Estimated by a model fitted to DFT

Pm-3m ScPd3(110)/Pnma YScO3(100) interface by surrogate r2SCAN+rVV10 (remark: this method failed a lab check: work of separation) -> interface separation energy 2.08 J/m²
I4/mcm Mo5Si3(101)/Pnma NaMgF3(001) interface by surrogate r2SCAN+rVV10 (remark: this method failed a lab check: work of separation) -> interface separation energy 0.77 J/m²
Fm-3m TaN(100)/Cmce Ba5Sb4(100) interface by surrogate r2SCAN+rVV10 (remark: this method failed a lab check: work of separation) -> interface separation energy 1.18 J/m²
P42/mnm RuO2(100)/Imma BaAg2(121) interface by surrogate r2SCAN+rVV10 -> interface separation energy 2.07 J/m²
Im-3m Li(110)/Pbcn FeAl3Si2(110) interface by surrogate r2SCAN+rVV10 -> interface separation energy 1.79 J/m²
Pmmn Cu3Sn(021)/P63/mmc Zr(0001) interface by surrogate r2SCAN+rVV10 -> interface separation energy 3.16 J/m²
P63/mmc Ta2GaC(0001) on R-3m HgIn(11-20) by surrogate r2SCAN+rVV10 -> interface separation energy 2.75 J/m²
Pm-3n Mo3Ga(110)/P4/mbm Hf3Si2(110) interface by surrogate r2SCAN+rVV10 -> interface separation energy 5.08 J/m²
P4/mbm YB4(100)/F-43m InP(111)A interface by surrogate r2SCAN+rVV10 (remark: this method failed a lab check: work of separation) -> interface separation energy 2.23 J/m²
I4/mmm Pt2Si(100)/I41/a SrMoO4(001) interface by surrogate r2SCAN+rVV10 (remark: this method failed a lab check: work of separation) -> interface separation energy 0.6 J/m²
R-3m Sr3V2O8(01-12)/Ia-3 Gd2O3(110) interface by surrogate r2SCAN+rVV10 -> interface separation energy 1.62 J/m²
P63/mmc TlInS2(0001)/Pnma SnS(100) interface by surrogate r2SCAN+rVV10 -> interface separation energy 0.26 J/m²